Q: What does ML-r2SCAN+rVV10 with HSE06 band edges give for Pt(111) on LaGaO3(100) (orthorhombic perovskite structure)?
A: The electron Schottky barrier is 2.72 eV.

Task: estimate the ML-r2SCAN+rVV10 with HSE06 band edges result for an Al(001) coating on KTaO3(110).
Answer: electron Schottky barrier -0.55 eV

Task: estimate the ML-r2SCAN+rVV10 with HSE06 band edges result for a Ga(010) coating on LaAlO3(11−20).
Answer: electron Schottky barrier 1.45 eV

Task: estimate the ML-r2SCAN+rVV10 with HSE06 band edges result for a Bi(0001) coating on V2O5(001).
Answer: electron Schottky barrier 0.55 eV

Q: What does ML-r2SCAN+rVV10 with HSE06 band edges give for a Mo(110) coating on LaGaO3(120)?
A: The electron Schottky barrier is 1.95 eV.

Q: What does ML-r2SCAN+rVV10 with HSE06 band edges give for a Nb(110) coating on BaO(001)?
A: The electron Schottky barrier is -0.06 eV.

Q: What does ML-r2SCAN+rVV10 with HSE06 band edges give for V(110) on LaPO4(010) (monazite structure)?
A: The electron Schottky barrier is 2.82 eV.

Q: What does ML-r2SCAN+rVV10 with HSE06 band edges give for a Mo(110) coating on SnO2(110)?
A: The electron Schottky barrier is -0.38 eV.